Estimates, from a fitted model

For each compound: ML-estimated band gap E_g [eV]; ML-estimated modulus of rigidity [gigapascals]
As2HgS2O6: 3.52, 13.7
Mo₂SeBr₂: 1.56, 12.5
Ge₀.₁₅Te₀.₆₇Pb₀.₃₃Se₀.₈₅: 0.78, 13.8
FeCo₀.₆Cu₀.₄O₂ (R-3m): 1.44, 50
SrIn₁.₉Ga₀.₁Se₄: 2.36, 17.7
Cu₀.₂₅Ba₀.₇₅O: 1.77, 34.4
K₁.₂Lu₀.₁Ta₀.₉Cl₆: 3.58, 5.7
Ba₁.₇₆₂Pb₀.₀₅H₂.₆₁₈Br: 2.69, 16.9
Cd₅Se₂O₃: 1.45, 20.3
Se₀.₈Te₁.₂O₅: 3.49, 23.8
Nd₂MgHfO₆: 5.37, 85
ScNb₀.₇₅Ta₀.₂₅O₄ (P2/c): 4.68, 76
CsK3Sn3Se8 (P4/nbm): 2.10, 9.0
Bi1.9B0.1O3: 3.06, 27.6
SrI₁.₉₂Br₀.₀₈H₂O (Pnma): 4.72, 10.1
In₀.₅₃Ga₀.₃₇Al₀.₁As₀.₉P₀.₁: 1.07, 34.9